Machine-learning estimates, not calculations

β-Si3N4, (Si_N + Na_Si) complex; estimated HSE06; binding energy of the complex for Na_Si[0] + Si_N[+] ⇌ (Na_Si-Si_N)[+] (positive = bound) 6.06 eV